Formula, Symmetry, Functional, Fermi velocity vF (rms) [×10⁵ m/s]
Sn6C5O, C2/m, ML-DFT-r2SCAN, 6.6
Ag5Au4Zn2, P2/m, ML-DFT-r2SCAN, 10
La2Au2Al, Cmmm, ML-DFT-r2SCAN, 4.5
Mg3Pt2Sn3, Cmcm, ML-DFT-r2SCAN, 7.2
Ti4Ru2PtSn, R-3m, ML-DFT-r2SCAN, 2.4
Sr6Y3Ag3PdAu6, Imm2, ML-DFT-r2SCAN, 3.9
Sr6In3Ga2Au9, P4/mmm, ML-DFT-r2SCAN, 6.1
SnPtIrTe, F-43m, ML-DFT-r2SCAN, 7.1